Machine-learning estimates, not calculations

Task: estimate the ML-estimated HSE06 result for an interstitial Li atom and interstitial Fe side by side in monoclinic HfO2 (remark: shallow levels aren't counted).
Answer: transition level above valence band (+3/+2) 2.21 eV

Task: estimate the estimated HSE06 result for a nearest-neighbor pair of C replacing a Si atom and As replacing a C atom in 4H-SiC (P63mc) (remark: shallow levels aren't counted).
Answer: location of ε(+1/0) above the valence band edge 3 eV

Task: estimate the estimated HSE06 result for the Co_i defect directly beside Li at a site normally held by Al in α-Al2O3 (R-3c) (remark: shallow levels aren't counted).
Answer: (+3/+2) level measured from the valence band maximum 0.35 eV